Tl2AgUTe8 (P-1, #2) was studied in ML-r2SCAN+U, where its hole effective mass mh* equals 1.01 mₑ.
a-NbTaO5 deposited on monolayer molybdenum ditelluride was studied in ML-r2SCAN with hybrid band edges (remark: a learned potential made the glass; this method failed a lab check), where its conduction-band offset ΔEc (NbTaO5 relative to MoTe2) equals -0.03 eV.
Within ML-r2SCAN+rVV10, Fr2Cs2RaSi2Se6S3 (Cmcm, #63) is found to have an electron effective mass of 1.30 mₑ.
BeAs (Pbca, #61) (at 300 K) was studied in ML-r²SCAN, where its phonon thermal conductivity of the isotopically pure crystal equals 20.1 W/mK.